Within an ML model of the study of adsorption in HSE06+D4 (starting from r2SCAN's structures), AgTa3Te6(0001) surface [P-31m] is found to have a CO adsorption energy (HSE06+D4) of -0.88 eV. Ti2Ni3Bi3(120) surface [Fdd2] was studied in ML-RPBE, where its adsorption energy of atomic oxygen at the GGA-RPBE level equals -1.28 eV. Within ML-DFT (r2SCAN), Zr6Sb2P(10-10) surface [P-62m] is found to have a r²SCAN adsorption energy of H of -1.44 eV. BaPd3Sr2(30-32) surface [P6/mmm] was studied in an ML model of the study of adsorption in HSE06 (starting from r2SCAN+rVV10's structures), where its HSE06 adsorption energy of O equals -0.76 eV. Within ML-RPBE, Y7Ni2S2(010) surface [Imm2] is found to have an adsorption energy of atomic hydrogen at the GGA-RPBE level of -1.01 eV. The (010) surface of Ca2Ag3 [Cmcm] was studied in ML-RPBE, where its adsorption energy of atomic oxygen at the GGA-RPBE level equals -1.38 eV. Rh3Se8(10-11) surface [R-3] was studied in ML-RPBE, where its adsorption energy of atomic hydrogen at the GGA-RPBE level equals -0.27 eV. ScAlGe2(102) surface [I4/mmm] was studied in ML-BEEF-vdW, on RPBE's structures, where its E_ads of OH (BEEF-vdW) equals -1.43 eV.